Fe0.68Zr0.24B0.08 glass by ML-r2SCAN meta-GGA (remark: a learned potential made the glass; the modulus is about 15% above a fully relaxed glass's) → Young modulus 116 GPa
ZrO2 with an OsZr metal gate, interfacial oxygen 7 nm⁻² by ML-r2SCAN meta-GGA (remark: a learned potential made the glass; this method failed a lab check) → gate electrode EWF 3.77 eV